Read every value below as a machine-learned estimate of what the stated method would give, not as a calculation or measurement. Some random noise has been added.

We consider the Ti_i defect at the RhSn (relaxed from COD 1538742)/Si(111) interface (remark: an idealized interface), for which the estimated r2SCAN solute segregation energy (energy with the dopant at its preferred interface site less that with it in the semiconductor) is about -2.12 eV.
Evaluating the interfacial dopant segregation energy for Al on a host lattice site where Ca₂In meets Ge(110) (remark: an idealized interface) with estimated r2SCAN gives -0.57 eV.
The table lists the estimated r2SCAN segregation energy per dopant atom for the TaSi₂ (CrSi2 type)/SiGe(110) interface with N on the Si sublattice (remark: an idealized interface) as -2.1 eV.
The value we adopt for the estimated r2SCAN dopant segregation energy (best interface site relative to the semiconductor interior, negative if the interface is preferred) of V on SiGe(110) with one Sn atom in place of a host Si atom at the interface (remark: an idealized interface) is 0.3 eV.
Estimated dopant segregation energy (best interface site relative to the semiconductor interior, negative if the interface is preferred) for the Mn_i defect where Na meets Si(110) (remark: an idealized interface) (estimated r2SCAN): -1.5 eV.
What does estimated r2SCAN give for the interface segregation energy of Mg₂La on Si(111) with one Al atom in an interstitial position at the interface (remark: an idealized interface)? -2.76 eV.
As for one Ti atom in an interstitial position located at the Si(111)/LaCu₂ boundary (remark: an idealized interface), the dopant segregation energy (positive if the dopant prefers the semiconductor interior to every interface site) with estimated r2SCAN comes out at -0.71 eV.
Result for Zn at a site normally held by Si at the interface between NbN and Si(100) (remark: an idealized interface), estimated r2SCAN level, interface segregation energy (lowest-energy interface site minus semiconductor bulk site): -1.65 eV.
With exchange and correlation described by estimated r2SCAN, the interfacial segregation energy for a single Au interstitial at the interface that Si(110) forms with Ru (remark: an idealized interface) is -2.20 eV.
Here the segregation energy (energy change on moving the dopant from inside the semiconductor to its most stable interface site) for the In_Ge substitutional defect at an interface site in the Hf/Ge(110) stack (remark: an idealized interface) is given by estimated r2SCAN as about -1.4 eV.
Estimated r2SCAN | an interstitial Ni atom at the plane of contact between Yb₃Ge₅ (AlB2 type with ordered vacancies) and Ge(111) (remark: an idealized interface) | interface segregation energy (lowest-energy interface site minus semiconductor bulk site) | -1.8 eV
Going by estimated r2SCAN, the interfacial segregation energy for a single Li interstitial at the Si(100) face beneath a layer of Hf₂Pd (remark: an idealized interface) should be -0.3 eV.
Note that the estimated r2SCAN dopant segregation energy (positive if the dopant prefers the semiconductor interior to every interface site) for a substitutional Be atom at the interface that Si(100) forms with Ti₂AlN (remark: an idealized interface) is about -2.5 eV.
In estimated r2SCAN, the dopant segregation energy (positive if the dopant prefers the semiconductor interior to every interface site) associated with the a-Nb₂O₅/Si(100) heterointerface hosting an interstitial vanadium atom (remark: an idealized interface; a learned potential made the glass) is -0.3 eV.
We report the estimated r2SCAN minimum segregation energy (interface minus semiconductor interior, at the most favourable site) for an interface between NbGe₂ and Si(111) containing substitutional In on the Si site (remark: an idealized interface) as -1.56 eV.
